Estimated by a model fitted to DFT

Q: What does surrogate hybrid DFT (HSE06) give for the (Sn(C) + Ge(Si)) complex in β-SiC (remark: shallow levels aren't counted)?
A: The transition level ε(2+/+) measured from the VBM is 0.29 eV.

Q: What does surrogate DFT (r2SCAN) give for O-vacancy-assisted migration of O-site Se in θ-Al2O3 in #12 (q = 0)?
A: The migration barrier is 4.31 eV.